# Estimates from a network trained on simulations for materials that may not exist

Ca3Hf2Al2 [Immm, No. 71] by ML-DFT-r2SCAN → elastic constant (C12) 29 GPa
Li2NiGa3 [P-3m1, No. 164] by ML-DFT-r2SCAN → lowest plasmon 14.2 eV
Ca3La2Si4Au14 [C2/m, No. 12] by ML-DFT-r2SCAN → reflectance (550 nm) 54.4 %
Ba4AcLa3O16 [C2/m, No. 12] by ML-r2SCAN+U → highest longitudinal phonon frequency at gamma 945 cm-1
Zr4CuInC2 [P-6m2, No. 187], (10-10) surface by ML-DFT-r2SCAN → tensile surface stress averaged over directions 1.02 N/m
KMnF3 (100)/Ba3P4 (110) interface by ML-r2SCAN+rVV10 → interface dipole 0.11 eV
HfSc5Zn6 [Cmmm, No. 65] by ML-DFT-r2SCAN → lowest plasma frequency 3.29 eV
Ta2ZnPd2Au6 [Pmmm, No. 47] by ML-DFT-r2SCAN → Debye temperature 221 K